Neural-network predictions for materials that may not exist (not simulated directly).

According to ML-r²SCAN+rVV10, a neutral vacancy on the As sublattice in SiAsSe (Pnna) (μ_As at the As-rich limit) has a formation energy of 2.47 eV.

According to ML-r²SCAN+rVV10, a neutral vacancy on the Te sublattice in Y3Ga5GeTe2Se9 (C2/c) (μ_Te at the Te-rich limit) has a formation energy of 2.45 eV.

At the ML-r2SCAN level, a neutral vacancy on the Sr sublattice in Sr2Zn3Rh3 (Immm) (μ_Sr at the Sr-rich limit) shows a formation energy of 2.82 eV.

At the ML-r2SCAN level, a neutral Y vacancy in YZn13Fe15Co12 (Imma) (Y-rich) shows a formation energy of 3.74 eV.